Estimates, from a fitted model

# ML-estimated bandgap [eV]; ML-estimated bulk modulus B [GPa]
BN0.99S0.01: 5.95, 286
LiCoS2: 0.89, 66
Lu3GaTeO9: 4.39, 184
V3.96Ga0.04Cr2O13 (P21/c): 2.37, 57
Ni1.8Mg0.2GeO4: 3.86, 195
Na3Ti3CrO9: 2.25, 137
EuLiNbSe4: 1.50, 36.2
Mg2Ge0.5Si0.5: 0.75, 54
ICuO3: 2.35, 38.2
K2ZnSe8: 1.92, 17.4
SnICl: 3.06, 21.5
Li2Cd(SiTe3)2: 1.65, 25.5
YbNd2BrO4: 3.06, 88
CaY2Ti3O10 (Pnnm, no. 58): 3.37, 173
BeO0.99S0.01: 10.04, 219
Ga4(As2O7)3: 4.81, 48.7
Eu3Bi4O9: 1.65, 61
Zn(BrO3)2 (P21, no. 4): 4.88, 19.5
Cl0.15I0.85O2PPb: 3.02, 31.9
Sm4Tb6B6Si3O30: 6.08, 159
LiFe0.9Co0.1Si2O6: 2.72, 115
Ca2SeS0.95O0.05: 4.05, 56
LuMoS4Cl (P-1, no. 2): 1.82, 28.1
Ba3ScLa3O9: 4.95, 106
RbBe2La3O7: 5.41, 98
Sr4InAgSnSe7: 1.86, 44.3
Rb0.9K0.1HoS2: 3.87, 46.7
Cs2AgBiBr0.8I5.2 (Fm-3m, no. 225): 1.94, 19.3
K2NiSe2 (Ibam, no. 72): 1.36, 23.8
InSnTe3 (P-31m): 0.74, 28.9
Zr0.9Nb0.1Fe0.17Se2: 0.31, 60
Al0.94Ga0.06As0.533Sb0.467: 1.62, 66